| formula | space group | case | theory | WF [eV] |
|---|---|---|---|---|
| MoCr2Ir5(130) surface | Fmm2 | - | ML-r2SCAN | 4.8 |
| Ba10ScCr4Ga3Sb3P4(101) surface | P4/mmm | - | ML-r2SCAN | 2.6 |
| Sm2Rh3Hg(01-15) surface | R-3m | - | ML-r2SCAN | 3.6 |
| Y3Hf4 | R-3 | (10-10) surface | ML-r2SCAN | 3.2 |